crystal	space group	system	method	surface energy [J m-2]
strontium yttrium aluminum oxide (Sr$_2$YAlO$_5$)	P2$_1$/m	(001) surface plane	ML-r2SCAN meta-GGA	1.18
AgFeZnSnTe$_4$	I$\bar{4}$	(103) surface plane	ML-r²SCAN+rVV10	0.40
calcium lanthanum germanide (Ca$_5$LaGe$_3$)	Imm2	(031) surface plane	ML-DFT (PBEsol)	0.70
scandium bismuth antimonide (Sc$_8$BiSb$_2$)	C2/m	(20$\bar{1}$) surface plane	ML-r2SCAN meta-GGA	1.02
barium bismuth nitride (Ba$_3$BiN)	P6$_3$/mmc	(20$\bar{2}$1) surface plane	ML-r2SCAN meta-GGA	0.54
Co$_4$Ni$_{15}$PPd$_7$	I4/mmm	(001) surface plane	ML-r2SCAN meta-GGA	1.56
Mn$_{11}$Sn$_8$ intermetallic	Pnma	(100) surface plane	ML-r2SCAN meta-GGA	0.92
CaMg$_8$Hg$_{15}$Cd$_8$S$_{32}$	I$\bar{4}$	(132) surface plane	ML-r2SCAN meta-GGA	0.44